Estimates from a network trained on simulations for real and hypothetical materials (not simulated directly)

ML-r²SCAN run on orthorhombic C2GeTi4 [Cmcm] finished: E_coh = 6.31 eV/atom
ML-r²SCAN run on orthorhombic Ba2Ir9P4ScY2 [Cmcm] finished: minimum Drude plasma frequency over polarization directions = 1.59 eV